| crystal | space group | theory | predicted bandgap energy [eV] |
|---|---|---|---|
| monoclinic In2Ga4Si3O15 | P21/m | ML-HSEsol | 4.6 |
| cubic Co4PdSe8 | F-43m | ML-hybrid DFT (HSE06) | 0.0 |
| monoclinic CaSnI4 | C2/m | ML-hybrid DFT (HSE06) | 2.8 |
| monoclinic Rb2Fe3SeI7Cl7 | C2/c | ML-hybrid DFT (HSE06) | 1.7 |
| tetragonal Fr2NiF4 | I4/mmm | ML-hybrid DFT (HSE06) | 5.9 |
| Sc5HgSb3S13 | R-3 | ML-hybrid DFT (HSE06) | 1.8 |
| orthorhombic Na2MnAsP2 | Pmn21 | ML-hybrid DFT (HSE06) | 0.0 |
| Cs13Y2Si4BiTe9 | C2/m | ML-hybrid DFT (HSE06) | 1.9 |
| monoclinic Ti3V2O11 | C2 | ML-hybrid DFT (HSE06) | 3.2 |
| La2Sn2ClF17 | P21 | ML-G0W0 with spin-orbit coupling | 7.7 |
| monoclinic K5AcBi4Te10 | P21 | ML-DD-RSH-CAM with spin-orbit coupling | 1.3 |
| orthorhombic CrMnCoGa | Imm2 | ML-hybrid DFT (HSE06) | 0.0 |
| triclinic Rb3Co2MoAs3O15 | P-1 | ML-hybrid DFT (HSE06) | 3.2 |
| trigonal Si11SnO24 | P-31m | ML-hybrid DFT (HSE06) | 6.2 |
| BeCdTe2 | P-43m | ML-HSE06 with spin-orbit coupling | 2.3 |
| orthorhombic CuCdPtO4 | Imma | ML-hybrid DFT (HSE06) | 2.6 |